Neural-network predictions

BaBe2(PO4)2 (P-3) was studied in ML-DFT-HSE06, where its electronic permittivity equals 2.57. In3HfF7 (P1) was studied in ML-r2SCAN and r2SCAN+rVV10, where its electronic permittivity equals 3.94. Within ML-r2SCAN and r2SCAN+rVV10, ZrTeSe4 (P2/m) is found to have an electronic permittivity of 14.8. Within ML-DFT-r2SCAN, Cs2Am(AsO4)2 (I41/amd) is found to have an electronic permittivity by r2SCAN of 3.33. Cd6Po2TeSe3 (P-4m2) was studied in ML-DFT-r2SCAN, where its electronic permittivity by r2SCAN equals 8.3. BaBeGeO4 (R3m) was studied in ML-DFT-HSE06, where its electronic permittivity equals 2.99. BaSr2La3Te3P3 (P4/mmm) was studied in ML-DFT-HSE06, where its electronic permittivity equals 8.01. CsGdNb6Cl18 (R3) was studied in ML-r2SCAN+rVV10 and HSE06, where its electronic permittivity equals 4.59.